AgMg₃Ba₄ (P4/mmm, #123), (110) facet / an ML model of the study of adsorption in HSE06 (starting from r2SCAN's structures) / CH₃ adsorption energy (HSE06): 0.38 eV
BiMn4Se8 (R-3m), (10-17) surface / ML-RPBE / E_ads(N) from RPBE: 1.48 eV
InHoBa₂Te₅ (Cmc2₁, #36), (100) facet / an ML model of the study of adsorption in HSE06 (starting from r2SCAN's structures) / H adsorption energy (HSE06): 0.65 eV
Ga3ReGeSi3 (P21), (001) surface / an ML model of the study of adsorption in HSE06+D4 (starting from r2SCAN's structures) / adsorption energy E_ads of CO calculated using HSE06 with the D4 dispersion correction: -1.59 eV
Hf4AlC2Bi (P-6m2), (20-21) surface / ML-r²SCAN / S adsorption energy (r2SCAN): -3.25 eV
LaY17Al3Ga2Cu2 (F-43m), (331) surface / ML-RPBE / E_ads(C) from RPBE: 0.88 eV
AuBS₂ (Cc, #9), (010) facet / an ML model of the study of adsorption in HSE06+D4 (starting from r2SCAN's structures) / E_ads(H) from HSE06+D4: 0.50 eV
GeTe₂ (Pa3̄, #205), (201) facet / an ML model of the study of adsorption in HSE06 (starting from r2SCAN's structures) / N adsorption energy (HSE06): 1.81 eV
RhCoSrP₂ (I4̄m2, #119), (1110) facet / an ML model of the study of adsorption in HSE06 (starting from r2SCAN's structures) / CH₃ adsorption energy (HSE06): 0.59 eV
SnNbNi₂ (Fm3̄m, #225), (210) facet / ML-BEEF-vdW, on RPBE's structures / E_ads(S) from BEEF-vdW: -2.44 eV
MgTiRhIn (P4mm), (100) surface / ML-RPBE / *CO adsorption energy ΔE from RPBE: -1.62 eV
TaTi (P2₁/m, #11), (001) facet / ML-RPBE / E_ads(N) from RPBE: -2.96 eV
Rh₂Co₂MgY (Imm2, #44), (011) facet / an ML model of the study of adsorption in HSE06+D4 (starting from r2SCAN's structures) / adsorption energy E_ads of OH calculated using HSE06 with the D4 dispersion correction: -1.77 eV
ScZrN₂ (P4/mmm, #123), (110) facet / ML-BEEF-vdW, on RPBE's structures / E_ads(O) from BEEF-vdW: -0.48 eV
LuTa3C4 (Cmmm), (201) surface / ML-RPBE / E_ads(O) from RPBE: 0.10 eV
Ti₃Se₃C (P6₃/m, #176), (303̄1) facet / an ML model of the study of adsorption in HSE06+D4 (starting from r2SCAN's structures) / E_ads(H) from HSE06+D4: -0.51 eV